Values estimated by a neural network for materials that may not exist:

Calculations on WLa4N4 (space group I4/m) with ML-DFT-r2SCAN yield a predicted energy band gap of 0.00 eV. Calculations on In2MgGeO6 (space group P1) with ML-r²SCAN+U yield a predicted energy band gap of 2.40 eV. With ML-DFT-r2SCAN, we obtain for Pd15Fe12Zn13 (space group Cmc2_1) a predicted energy band gap of 0.00 eV. Calculations on SnYSe (space group I4/mmm) with ML-r²SCAN+rVV10 yield a predicted energy band gap of 0.00 eV.